Estimated by a model fitted to DFT

According to ML-estimated HSE06 hybrid DFT, Cd on Si's site next to P on O's site in α-quartz SiO2 (P3221) has a pair binding energy (positive if bound) for Cd_Si[+] + P_O[3+] ⇌ (Cd_Si–P_O)[4+] of 7.35 eV.